Estimates, from a fitted model

For each compound: ML-estimated volume per atom [Å³ per atom]; ML-estimated formation enthalpy [eV/atom]; ML-estimated incompressibility [GPa]; ML-estimated Debye temperature [K]; ML-estimated thermal conductivity [W/mK]
FeSbF6 14.7 -2.37 13.9 250 1.7
La2MgBiO6 13.5 -2.87 126 380 2.2
Zn2GaLiS4 19.8 -1.14 63 350 6.0
Ca7B14Rh19.2Pt0.8 13.3 -0.65 188 470 31
WSm3I3O6 19.8 -2.76 63 240 1.3
Ba6TeSe5 37 -2.28 39.1 200 2.9
AgCuAsH2O5 11.2 -1.03 51 300 1.6
Cs2Cd0.5Fe1.5PdCl8 (C2/m) 28 -1.48 20.4 170 0.70
CeTe2Au 29 -1.10 53 170 0.9
AsNS 19.3 0.11 25.1 270 7.4
Eu4SbBrO8 15.0 -2.97 119 330 2.7
GaSb0.56P0.44 24 -0.34 73 330 9
Ag3CsTe4 31 -0.36 25.3 130 6.1
NaIn0.94Al0.06Se2 24 -0.98 37.1 220 1.1
SrS2O7 (strontium pyrosulfate) 14.9 -2.05 28.9 290 1.7
YScSi 23 -0.80 77 400 6.8